Estimates for ideal, clean interfaces

1. KAuO₂(010)/CoCr₂O₄(100) stack: ML-estimated r²SCAN+rVV10 ideal work of separation 1.01 J m⁻²
2. Ta₆S(001)/FeAl₆(001) stack: ML-estimated r²SCAN+rVV10 ideal work of separation 4.3 J m⁻²